Surrogate-model predictions

Crystal, Method, Remark, Ideal work of separation [J/m^2]
Fd-3m Ge(110) on P213 RuGe(110), ML-r2SCAN+rVV10, -, 2.31
NaBr(100) with a TiGa3(001) overlayer, ML-r2SCAN+rVV10, this method failed a lab check: work of separation, 0.42
P63mc ZnS(10-10) on P-3m1 Tm2O2S(0001), ML-r2SCAN+rVV10, -, 0.83
Sc5Si3(10-10) with a TiSi2(111) (Fddd) overlayer, ML-r2SCAN+rVV10, -, 3.08
Ge(100) with an Ir(110) overlayer, ML-r2SCAN+rVV10, this method failed a lab check: work of separation, 4.21
Im-3m V(111) on Fm-3m Au(110), ML-r2SCAN+rVV10, -, 4
CdZnTe2(100) [zincblende (110)] with an AlF3(01-12) overlayer, ML-r2SCAN+rVV10, -, 0.22
P63/mmc Hf3Al3C5(0001) on R-3m Pt3Te4(0001), ML-r2SCAN+rVV10, -, 1.47
In(101) on SrO-ended SrTiO3(001) (cubic perovskite structure), ML-r2SCAN+rVV10, this method failed a lab check: a work of adhesion's change between two substrates, 0.62
Pbam Bi2Al4O9(010) on P63/mmc LiNbO2(0001), ML-r2SCAN+rVV10, -, 0.75
Ag3PS4(100) with an AgInO2(01-12) overlayer, ML-r2SCAN+rVV10, -, 0.85
ReB2(11−20) (rhenium diboride type) with a Ru(0001) overlayer, ML-r2SCAN+rVV10, "this method has passed no lab check, and failed one on pairs that react", 5.46
Pm-3m TmIn3(110) on P6422 TaSi2(10-11), ML-r2SCAN+rVV10, -, 2.41
Bi2MgO6(101) with a SnWO4(010) overlayer, ML-r2SCAN+rVV10, -, 2.5
RuAl(110) on NiGe(210) (MnP structure), ML-r2SCAN+rVV10, "this method has passed no lab check, and failed one on pairs that react", 3.2
Fm-3m Co2MnGe(100) on Fm-3m Ir(111), ML-r2SCAN+rVV10, -, 5.21
Cu3Al(001) with a hexagonal NbN(10-10) overlayer, ML-r2SCAN+rVV10, -, 1.9
Al2Ge2O7(110) with a Na(110) overlayer, ML-r2SCAN+rVV10, this method failed a lab check: work of separation, 2.13
KCl(100) with a SrPd5(10-10) overlayer, ML-r2SCAN+rVV10, this method failed a lab check: work of separation, 0.48
polar orthorhombic ZrO2(210) with a KAlF4(102) overlayer, ML-r2SCAN+rVV10, -, 0.96
AlP(111)A with a MoSi2(110) overlayer, ML-r2SCAN+rVV10, this method failed a lab check: work of separation, 1.65
RuAl(110) with a V3B2(201) overlayer, ML-r2SCAN+rVV10, -, 5.64
C2/m Nb2Se(001) on Fm-3m TbN(100), ML-r2SCAN+rVV10, this method failed a lab check: work of separation, 1.48
LaScO3(100) (orthorhombic perovskite type) with a La(001) overlayer, ML-r2SCAN+rVV10, this method failed a lab check: a work of adhesion's change between two substrates, 1.37
Ca4Sb2O(001) with a SrMoO4(001) overlayer, ML-r2SCAN+rVV10, -, 0.49
Fm-3m PmPo(100) on F-43m AlSb(100), ML-r2SCAN+rVV10, this method failed a lab check: work of separation, 1.27
Hf5Te4(110) with a ZrPtGe(100) overlayer, ML-r2SCAN+rVV10, -, 2.07
BaCu2O2(100) with a TiRu(111) overlayer, ML-r2SCAN+rVV10, this method failed a lab check: work of separation, 2.8
InPO4(011) with an Y3Ge4(001) overlayer, ML-r2SCAN+rVV10, this method failed a lab check: work of separation, 1.89
ScAlO3(100) with a GaAsO4(01-12) overlayer, ML-r2SCAN+rVV10, -, 1.83
Mo5Ge3(100) with a Ta3Al2C(100) overlayer, ML-r2SCAN+rVV10, -, 3.37
Pm-3m YMg(111) on P4/mmm MnIr(112), ML-r2SCAN+rVV10, -, 3.38